compound, symmetry, method, bulk elastic modulus [GPa]
orthorhombic InNbMoO7, No. 29, ML-r2SCAN, 101
ZrCoSi, Pnma, ML-r2SCAN, 165
tetragonal CaScPt2, No. 123, ML-r2SCAN, 104
Na2NiTiO4, P2/c, ML-r²SCAN+U, 128